According to ML-DFT-HSE06, Cu₃SiO₅ [Pmn2₁] has a predicted band gap of 3.18 eV. According to ML-DFT-r2SCAN, Ca₃Al₂N₄ [P1̄] (remark: without LO-TO splitting) has a highest optical phonon frequency at Γ of 761 cm⁻¹. According to ML-r²SCAN with HSE06's shift, amorphous Ge₆Sb₂₁Se₅₆Te₁₇ (remark: a learned potential made the glass; this method failed a lab check) has a predicted band gap energy by the Tauc method of 1.09 eV. According to ML-DFT-r2SCAN, Li₄Nb₃Mo₄Re₃N₁₆ [Amm2] has a shear modulus of 175 GPa. According to ML-HSEsol, Cs₂SnI₂Cl₄ [I4/mmm] (remark: without LO-TO splitting) has a highest optical phonon frequency at Γ of 299 cm⁻¹. At the ML-DFT-r2SCAN level, BaMg₃Sn₄O₈ [Pbcm] shows an effective mass of holes of 1.17 m_e. At the ML-r²SCAN+rVV10 level, amorphous HfSiZrOxNy (Hf:Si:Zr = 90:5:5, O:N = 55:45) (remark: a learned potential made the glass) shows a ρ of 9.56 g/cc. At the ML-DFT-r2SCAN level, Na₃NO₄ [Pbca] shows an electron effective mass m* of 0.61 m_e. According to ML-r²SCAN+rVV10 with HSE06 band edges, a Fe-on-Zn substitution in K₄ZnGa₁₂P₁₀ [I4̄3m] (Δμ at the growth limit of lowest defect ΔHf) (remark: further charges may be stable) has a midgap formation energy of 0.78 eV. At the ML-DFT-r2SCAN level, the GaAs(001)/V₃Ir interface shows a γ_int of 1.31 J/m². At the ML model of a dielectric-dependent hybrid + SOC level, β-AlGaO₃/β-Al₀.₅In₀.₂₅Ga₁.₂₅O₃, coherently strained to (001)-oriented β-Al₁.₅In₀.₅O₃ (remark: this method failed a lab check) shows a band offset CBM(β-Al₀.₅In₀.₂₅Ga₁.₂₅O₃) − CBM(β-AlGaO₃) of -0.71 eV. At the ML-r²SCAN+rVV10 level, Hg₂Mo₂As₃PSe₄ [Pm] shows a predicted band gap of 0.58 eV. According to ML-r²SCAN+rVV10, AuZn(100) (Pm3̄m) on BeSiN₂(010) (Pna2₁) (remark: this method failed a lab check) has a work per unit area to separate the interface into two free surfaces of 1.85 J/m². According to ML-DFT-r2SCAN, Ta₂PdPt₃ [Pmm2] has a shear modulus of 107 GPa. According to ML-r²SCAN+rVV10 with HSE06 band edges, a Mg-on-In substitution in AgZnInTe₃ [Cm] (remark: further charges may be stable) has a (0/-) defect level above the top of the valence band of 0.03 eV. According to ML-r²SCAN+rVV10 with HSE06 band edges, monolayer GaSe on Ru(11-20) (remark: this method failed a lab check) has a Schottky barrier Φn of 1.04 eV. At the ML-DFT-r2SCAN level, Nb₂PtHf₃ [P6₃/mmc] shows an intrinsic resistivity at 300 K of 60 micro-ohm cm. According to ML-DFT-r2SCAN, the (0001) surface of Lu2Th2UO10 [R-3m] has an IP of 6.29 eV. At the ML-DFT-HSE06 level, Bi₂SeO₆ [Aea2] shows a high-frequency dielectric constant of 4.84. At the ML-r²SCAN with HSE06 band edges level, a Pt-on-O substitution in Ca₃Al₂Si₃O₁₂ [Ia3̄d] (remark: further charges may be stable) shows a (+/0) defect level above the top of the valence band of 3.13 eV. At the ML-r²SCAN on a learned potential's paths level, vacancy-mediated S self-diffusion in GaS [Pnnm] (ion charge: -2, path: the easiest) shows a diffusion barrier of 0.96 eV. At the ML-DFT-PBEsol level, SmPd₂Al₃ [P6/mmm] shows a compression modulus of 124 GPa. According to ML-DFT-HSE06, CaHgTi₂O₆ [Pmn2₁] has a predicted band gap of 3.37 eV. According to ML-DFT-r2SCAN, CaSiN2 [P-4m2] (temperature: 300) has a directionally averaged lattice thermal conductivity κl at 300 K for a monoisotopic composition (Peierls–Boltzmann equation, r2SCAN) of 22.4 W/m-K.